Surrogate-model predictions

{"compound": "Fm-3m Au(100) on P63/mmc BaAgP(10-12)", "method": "estimated r²SCAN+rVV10", "remark": "this method failed a lab check: work of separation", "work of separation [J/m²]": 1.82}